Machine-learning estimates, not calculations

Pnma GdAlO3(100) on P3121 Te(10-10) | ML-predicted r2SCAN+rVV10 | ideal work of separation (W_sep): 0.3 J m-2
Ti₃Al(0001) deposited on Ba₂MgWO₆(111) | ML-predicted r2SCAN+rVV10 (remark: this method failed a lab check: work of separation) | ideal work of separation (W_sep): 1.8 J m-2
CrB₄(100) deposited on Cu(100) | ML-predicted r2SCAN+rVV10 | ideal work of separation (W_sep): 3.6 J m-2
MgSb₂O₆(001) deposited on SrSi₆N₈(100) | ML-predicted r2SCAN+rVV10 | ideal work of separation (W_sep): 3.9 J m-2